Approximate values: calculated results with some random noise added.

With exchange and correlation described by approximate HSE06, the binding energy (positive if they attract) (between neutral defects) for a defect pair of a substitutional N impurity and a substitutional N impurity (N(Ge)–N(Ge)) in diamond-cubic germanium is 1.6 eV.
Within approximate HSE06, the binding energy (positive if they attract) (between neutral defects) for a defect pair of a substitutional As impurity and a substitutional S impurity (As(Si)–S(Si)) in diamond cubic elemental silicon (Fd3̄m, No. 227) comes to about 1.21 eV.
The approximate HSE06 data give the binding energy (positive if they attract) (between neutral defects) for a defect pair of a Be atom occupying an In lattice site and an O atom occupying a P lattice site (Be(In)–O(P)) in zinc-blende indium monophosphide as 1.4 eV.
The binding energy (positive if they attract) (between neutral defects) that approximate HSE06 assigns to a defect pair of a Cl atom occupying a S lattice site and a Cl atom occupying a S lattice site (Cl(S)–Cl(S)) in zinc-blende ZnS (remark: the host may rearrange around Cl_S–Cl_S(0)) is 0.47 eV.
The approximate HSE06 number for the binding energy (positive if they attract) (between neutral defects) of a defect pair of a Sn atom occupying an In lattice site and a W atom occupying an In lattice site (Sn(In)–W(In)) in bixbyite diindium trioxide is -0.6 eV.
The entry for a defect pair of a substitutional Al impurity and a substitutional S impurity (Al(C)–S(C)) in cubic carbon (Fd3̄m, No. 227) records the approximate HSE06 binding energy (positive if they attract) (between neutral defects) as 4.1 eV.
Next is a defect pair of a S atom occupying an O lattice site and a Zn vacancy defect (S(O)–Vac(Zn)) in B4 zinc monoxide (remark: S_O–v_Zn can rearrange into a lower defect), where approximate HSE06 puts the binding energy (positive if they attract) (between neutral defects) at about 1.95 eV.
The approximate HSE06 prediction for the binding energy (positive if they attract) (between neutral defects) of a defect pair of a substitutional P impurity and a substitutional P impurity (P(Si)–P(Si)) in c-elemental silicon is -0.12 eV.
The entry for a defect pair of a Ga atom occupying a Si lattice site and a Ga atom occupying a Si lattice site (Ga(Si)–Ga(Si)) in 4H-carborundum records the approximate HSE06 binding energy (positive if they attract) (between neutral defects) as 0.33 eV.
For a defect pair of a P atom occupying a Si lattice site and a Hf vacancy defect (P(Si)–Vac(Hf)) in zircon-type hafnium(IV) silicate (remark: P_Si–v_Hf can rearrange into a lower defect), the binding energy (positive if they attract) (between neutral defects) at the approximate HSE06 level of theory is 5.79 eV.
In approximate HSE06, the binding energy (positive if they attract) (between neutral defects) associated with Na on Mg's site next to a vacancy of Mg in MgO (Fm-3m) is 0.99 eV.
Evaluating the binding energy (positive if they attract) (between neutral defects) for a defect pair of a N atom occupying an As lattice site and an O atom occupying an As lattice site (N(As)–O(As)) in zinc-blende gallium monoarsenide with approximate HSE06 gives about 0.5 eV.
Modelling a defect pair of an In atom occupying a Sn lattice site and a Sn vacancy defect (In(Sn)–Vac(Sn)) in alpha-tin(II) oxide (P4/nmm, No. 129) with approximate HSE06, one finds that the binding energy (positive if they attract) (between neutral defects) is 0.09 eV.
In the approximate HSE06 description of Hf on Al's site next to Hf on Al's site in θ-Al2O3 (C2/m), the binding energy (positive if they attract) (between neutral defects) is about 1.15 eV.
Q: What is the approximate HSE06 binding energy (positive if they attract) (between neutral defects) for a defect pair of a Ba atom occupying a Hf lattice site and an O vacancy defect (Ba(Hf)–Vac(O)) in monoclinic hafnium(IV) oxide (P2₁/c, No. 14) (remark: the host may rearrange around Ba_Hf(0))? A: about 6.69 eV.
Estimated binding energy (positive if they attract) (between neutral defects) for a defect pair of an In atom occupying a Ga lattice site and a H interstitial defect (In(Ga)–Hᵢ) in β-gallium sesquioxide (approximate HSE06): -0.2 eV.
